Neural-network predictions for known or invented materials:

Q: What does ML-DFT-r2SCAN give for a dilute Ag solute in Ru [P63/mmc]?
A: The solution energy E$_{sol}$ (elemental solute reference) is 2.0 eV.